Machine-learning estimates (not simulated directly)

compound & method & remark & ΦBp [eV] \\
\hline
SmRh(100)/SrTe(100), lattice match 2 & ML-r2SCAN+rVV10 with HSE06 band edges & this method failed a lab check; 4f levels left out & 1.54 \\
MgAu(110)/InSe(0001) (P-6m2) & ML-r2SCAN+rVV10 with HSE06 band edges & this method failed a lab check & 1.35 \\